Rough figures, taken from calculations and perturbed at random

Crystal, Symmetry, Case, Theory, Remark, Result
beta-Ga2O3, C2/m, substitutional Si on the Ga site paired with one O atom in an interstitial position at nearest-neighbour distance, approximate HSE06, -, binding energy when E_F lies at the conduction band's bottom 0.75 eV
wurtzite GaN, P63mc, As on N's site next to Cd on Ga's site, approximate HSE06, As_N–Cd_Ga can rearrange into a lower defect, binding energy when E_F lies at the conduction band's bottom -0.23 eV
bulk hexagonal BN, -, Si_B-V_N complex, approximate HSE06, -, binding energy (positive if they attract) (Si_B(+1) + v_N(+1) → Si_B–v_N(+2)) 0.47 eV